Formula  Theory  Remark  per-atom formation energy [eV/atom]
amorphous Si53Ta28Au19 oxide  ML-DFT (r2SCAN)  a learned potential made the glass  -2.68
a-Sr–Si–O–N (30.3 at.% Sr, 16.3 at.% Si, 34.2 at.% O and 19.2 at.% N)  ML-DFT (r2SCAN)  a learned potential made the glass  -2.33
amorphous La59Sb41 oxynitride with 16% N  ML-DFT (r2SCAN)  a learned potential made the glass  -2.50
a-Si–Sc–O–N (26 at.% Si, 11.7 at.% Sc, 48 at.% O and 14.3 at.% N)  ML-DFT (r2SCAN)  a learned potential made the glass  -2.65
a-Y14Si11.2Ti5.2Ta4.5O65.1  ML-DFT (r2SCAN)  a learned potential made the glass  -3.31
a-GeAsTeSe (atomic ratio Ge:As:Te:Se = 18:38:8:36)  ML-r2SCAN+D3  a learned potential made the glass  -0.02
amorphous Ge92Ta8 oxynitride with 14% N  ML-DFT (r2SCAN)  a learned potential made the glass  -1.93
a-Ti–Si–O–N (19 at.% Ti, 16.8 at.% Si, 49.4 at.% O and 14.8 at.% N)  ML-DFT (r2SCAN)  a learned potential made the glass  -2.46
a-Si13.1La13.1Al11.2O62.6  ML-DFT (r2SCAN)  a learned potential made the glass  -3.30
a-Si–Ta–Sc–O–N (21.7 at.% Si, 11.6 at.% Ta, 2.9 at.% Sc, 38.3 at.% O and 25.5 at.% N)  ML-DFT (r2SCAN)  a learned potential made the glass  -2.13
a-GaSbS (atomic ratio Ga:Sb:S = 14:16:70)  ML-r2SCAN+D3  a learned potential made the glass  -0.26
a-GeAsSeS (atomic ratio Ge:As:Se:S = 18:32:22:28)  ML-r2SCAN+D3  a learned potential made the glass  -0.10
a-Si–Y–O–N (30.1 at.% Si, 7.5 at.% Y, 44.3 at.% O and 18.1 at.% N)  ML-DFT (r2SCAN)  a learned potential made the glass  -2.47
a-Si–Al–Y–O–N (27.4 at.% Si, 8.1 at.% Al, 1.5 at.% Y, 50.4 at.% O and 12.6 at.% N)  ML-DFT (r2SCAN)  a learned potential made the glass  -2.54
a-SiSbTeSe (atomic ratio Si:Sb:Te:Se = 8:12:12:68)  ML-r2SCAN+D3  a learned potential made the glass  -0.10
a-AsSbSeS (atomic ratio As:Sb:Se:S = 16:7:50:27)  ML-r2SCAN+D3  a learned potential made the glass  0.01
amorphous As28La25Al24Mg23 oxide  ML-DFT (r2SCAN)  a learned potential made the glass  -2.93
a-Si22.4Al8.5La4.6O64.5  ML-DFT (r2SCAN)  a learned potential made the glass  -3.07
a-Si27.9Sc6.5O65.6  ML-DFT (r2SCAN)  a learned potential made the glass  -3.03
a-Mg21.5Si10.9Ti8.1O59.5  ML-DFT (r2SCAN)  a learned potential made the glass  -2.98
amorphous Sb67Mg33 oxynitride with 20% N  ML-DFT (r2SCAN)  a learned potential made the glass  -1.73
a-Si25.3Al5.1Ti3.8O65.8  ML-DFT (r2SCAN)  a learned potential made the glass  -2.95
amorphous Ge17Ga5S67Te11  ML-r2SCAN+D3  a learned potential made the glass  -0.17
amorphous Si87Ta13 oxynitride with 6% N  ML-DFT (r2SCAN)  a learned potential made the glass  -2.77